Estimated by a model fitted to DFT

formula; symmetry; system; theory; result
alpha-Al2O3; -; complex of the Fe_Al substitutional defect and Ca on the Al sublattice at nearest-neighbour separation; surrogate HSE06; equilibrium binding energy at mid-gap 0.24 eV
hexagonal BN; -; 1NN complex of substitutional C on the N site with the Sn-on-B substitution; ML-estimated HSE06; binding energy (positive if they attract) (C_N(-1) + Sn_B(+1) → C_N–Sn_B(0)) 2.27 eV
wurtzite GaN; -; Ba_Ga-P_N pair; ML-HSE06; energy released by the reaction Ba_Ga(+1) + P_N(0) → Ba_Ga–P_N(+1) 0.6 eV
polar orthorhombic HfO2; -; interstitial Co atom in the first coordination shell of a single F atom replacing O; ML-HSE06; binding energy (positive if they attract) (F_O(+1) + Co_i(+1) → F_O–Co_i(+2)) -0.12 eV
zinc-blende GaP; -; Cu occupying one Ga site paired with Cd occupying one Ga site at nearest-neighbour distance; ML-predicted HSE06; binding energy associated with Cd_Ga(-1) + Cu_Ga(0) → Cd_Ga–Cu_Ga(-1) 0.17 eV
zircon, ZrSiO4; -; Ag-on-Zr substitution next to N at a site normally held by O; ML-estimated HSE06; pair binding energy (Ag_Zr(-1) + N_O(0) → Ag_Zr–N_O(-1)) 1.81 eV
β-Ga2O3; C2/m; nearest-neighbor pair of strontium at a gallium site and sulfur on the oxygen site; surrogate HSE06; pair binding energy (S_O(0) + Sr_Ga(-1) → S_O–Sr_Ga(-1)) -0.13 eV
germanium; -; first-neighbour pair formed by N substituting for Ge and the Bi-on-Ge substitution; estimated HSE06; binding energy with pair and constituents neutral 1.69 eV
β-Si3N4; -; complex of nitrogen at a silicon site and substitutional niobium on the silicon sublattice; ML-estimated HSE06; binding energy associated with N_Si(-3) + Nb_Si(0) → N_Si–Nb_Si(-3) 2.19 eV
wurtzite BeO; -; Ti substituting for Be in the first coordination shell of Mo at a site normally held by Be; ML-HSE06; binding energy (positive if they attract) (Fermi level at the valence band's top) -2.6 eV
InGaZnO4; P2/m; Ca substituting for Ga paired with a Lu atom occupying an In site, an ordered alloy; estimated HSE06; neutral complex dissociation energy 0.09 eV
zinc-blende AlAs; F-43m; Cl on As's site next to Te on As's site; ML-predicted HSE06; fixed-charge binding energy for Cl_As(0) + Te_As(+1) → Cl_As–Te_As(+1) 0.35 eV
4H-SiC; -; H_i defect adjacent to Mg on the C sublattice; estimated HSE06; binding energy evaluated at the conduction band's bottom -0.13 eV
zinc-blende GaSb; -; 1NN complex of a single N interstitial with one Nb atom in place of a host Ga atom; ML-predicted HSE06; binding energy (positive if they attract) (between neutral defects) 0.31 eV
diamond; -; magnesium at a carbon site next to zinc on the carbon site; ML-HSE06; binding energy for E_F pinned at the conduction band's bottom -1.3 eV
zinc-blende GaAs; F-43m; Cl on As's site next to interstitial H; ML-predicted HSE06; association energy for Cl_As(+2) + H_i(-1) → Cl_As–H_i(+1) 1.6 eV
alpha-quartz GeO2; P3121; nearest-neighbour pair of one Y atom in place of a host Ge atom and one C atom in an interstitial position; estimated HSE06; binding energy (positive if they attract) (between neutral defects) 3.34 eV
wurtzite ZnO; -; Se replacing an O atom next to interstitial H; ML-predicted HSE06; binding energy (positive if they attract) (Fermi level at mid-gap) 0.09 eV
m-ZrO2; -; nearest-neighbor pair of a H_i interstitial and a Cr atom at an interstitial site; ML-HSE06; binding energy in the neutral charge state 1.88 eV
c-Si; -; Cl_Si substitution next to an extra, interstitial O atom; ML-predicted HSE06; reaction energy gain for Cl_Si(+3) + O_i(0) → Cl_Si–O_i(+3) 0.51 eV
zinc-blende ZnS; -; complex of Ga on the Zn site and an O_S substitution; ML-predicted HSE06; fixed-charge binding energy for Ga_Zn(-1) + O_S(0) → Ga_Zn–O_S(-1) 0.54 eV
bulk 2H-WS2; -; complex of Ta at a site normally held by W and Fe on the W sublattice at nearest-neighbour separation; ML-estimated HSE06; binding energy in the neutral charge state -0.06 eV
zinc-blende InP; -; Se at a site normally held by P with a single Ga atom replacing P as its nearest neighbour; ML-predicted HSE06; charge-neutral pair binding energy 0.92 eV
CuAu-I ordered InGaAs2; P-4m2; nearest-neighbour configuration of Mg at a site normally held by In and a vacant Ga site, an ordered alloy; ML-HSE06; binding energy for Mg_In(-1) + v_Ga(-1) + h⁺ → Mg_In–v_Ga(-1) 0.19 eV
HfZrO4; Pc; Se substituting for O and Y occupying one Hf site side by side, an ordered alloy; ML-HSE06; neutral-state association energy 1.21 eV
bulk 2H-MoS2; -; Be_Mo-F_i pair; estimated HSE06; energy lowering upon pairing, Be_Mo(0) + F_i(-1) → Be_Mo–F_i(-1) 0.79 eV
α-quartz SiO2; -; N on the O sublattice with the Fe_i defect as its nearest neighbour; estimated HSE06; binding energy associated with N_O(0) + Fe_i(+1) → N_O–Fe_i(+1) 2.01 eV
Cu2O; Pn-3m; Sn_Cu substitutional defect in the first coordination shell of substitutional C on the Cu site; surrogate HSE06; binding energy at E_F = mid-gap 0.36 eV
wurtzite AlN; -; one Li atom in an interstitial position in the first coordination shell of the N interstitial; ML-estimated HSE06; complex binding energy, Li_i(+1) + N_i(-1) → Li_i–N_i(0) 1.37 eV
bixbyite In2O3; -; Ti atom occupying an In site paired with a Li interstitial; surrogate HSE06; energy gain upon Ti_In(+1) + Li_i(+1) → Ti_In–Li_i(+2) -0.24 eV
litharge-type SnO; -; Mn on Sn's site next to Na on Sn's site; estimated HSE06; neutral-state association energy 0.6 eV
bixbyite Sc2O3; -; Cl on O's site next to N on O's site; ML-predicted HSE06; binding energy associated with Cl_O(+1) + N_O(-1) → Cl_O–N_O(0) 0.39 eV